According to ML-r²SCAN, tetragonal LaScGeFe$_2$ (I-4m2, #119) has an absorption of a small sphere in water (700 to 1350 nm) of 4.76 μm²/μm³.
According to ML-r²SCAN+rVV10, Ba2AuGaAs (P21/m) has an absorption of a small sphere in water (700 to 1350 nm) of 8.55 μm²/μm³.
According to ML-r²SCAN, Zr3Ag3MoRuPt8 (Cm, no. 8) has an absorption of a small sphere in water (700 to 1350 nm) of 3.98 μm²/μm³.
According to ML-r²SCAN, tetragonal Ti$_4$BiSb (I4mm, #107) has an absorption of a small sphere in water (700 to 1350 nm) of 5.67 μm²/μm³.
At the ML-r²SCAN level, SmNiZn (P-3m1) shows an absorption of a small sphere in water (700 to 1350 nm) of 5.09 μm²/μm³.
At the ML-r²SCAN level, triclinic Ta$_2$Ti$_2$AgSnIr$_3$ (P-1, #2) shows an absorption of a small sphere in water (700 to 1350 nm) of 3.71 μm²/μm³.
At the ML-r²SCAN level, orthorhombic NaMn$_5$P$_3$ (Pnma, #62) shows an absorption of a small sphere in water (700 to 1350 nm) of 5.57 μm²/μm³.
At the ML-r²SCAN level, InTi2Al4 (I4/mmm) shows an absorption of a small sphere in water (700 to 1350 nm) of 4.89 μm²/μm³.
At the ML-r²SCAN level, orthorhombic BaNi (Cmcm, #63) shows an absorption of a small sphere in water (700 to 1350 nm) of 6.32 μm²/μm³.
According to ML-r²SCAN, Hf4RhAg (R3) has an absorption of a small sphere in water (700 to 1350 nm) of 4.77 μm²/μm³.
At the ML-r²SCAN level, hexagonal YAg$_2$In (P6$_3$/mmc, #194) shows an absorption of a small sphere in water (700 to 1350 nm) of 8.7 μm²/μm³.
At the ML-r²SCAN level, tetragonal Pd$_9$InGa$_2$ (P4/mmm, #123) shows an absorption of a small sphere in water (700 to 1350 nm) of 4.45 μm²/μm³.
At the ML-r²SCAN level, monoclinic Zr$_2$NiGe$_2$ (C2/m, #12) shows an absorption of a small sphere in water (700 to 1350 nm) of 5.17 μm²/μm³.
At the ML-r²SCAN level, tetragonal SrTi$_2$Cu$_4$ (I4/mmm, #139) shows an absorption of a small sphere in water (700 to 1350 nm) of 5.84 μm²/μm³.
According to ML-r²SCAN, Sr2Au3Ni4Si2 (Cmmm) has an absorption of a small sphere in water (700 to 1350 nm) of 5.87 μm²/μm³.
According to ML-r²SCAN+rVV10, tetragonal LaCo$_3$Sn$_3$As$_6$ (I4/mmm, #139) has an absorption of a small sphere in water (700 to 1350 nm) of 4.40 μm²/μm³.
At the ML-r²SCAN level, orthorhombic KAu$_3$Zn$_8$ (Fmmm, #69) shows an absorption of a small sphere in water (700 to 1350 nm) of 3.04 μm²/μm³.
According to ML-r²SCAN, tetragonal Cu$_3$SnSb$_2$ (I4/mmm, #139) has an absorption of a small sphere in water (700 to 1350 nm) of 2.37 μm²/μm³.
At the ML-r²SCAN level, cubic YS$_6$ (Pm-3m, #221) shows an absorption of a small sphere in water (700 to 1350 nm) of 15.7 μm²/μm³.
At the ML-r²SCAN level, Ta6B2P (Immm) shows an absorption of a small sphere in water (700 to 1350 nm) of 4.28 μm²/μm³.
At the ML-r²SCAN level, Pd2PtSi (Fmmm) shows an absorption of a small sphere in water (700 to 1350 nm) of 3.76 μm²/μm³.
At the ML-r²SCAN level, tetragonal Mg$_2$RhSi$_2$ (P4/mbm, #127) shows an absorption of a small sphere in water (700 to 1350 nm) of 5.68 μm²/μm³.
According to ML-r²SCAN, TaPd7 (Fm-3m) has an absorption of a small sphere in water (700 to 1350 nm) of 3.10 μm²/μm³.
According to ML-r²SCAN, Mn2BeAlFe2SiRh (P42/mmc) has an absorption of a small sphere in water (700 to 1350 nm) of 4.54 μm²/μm³.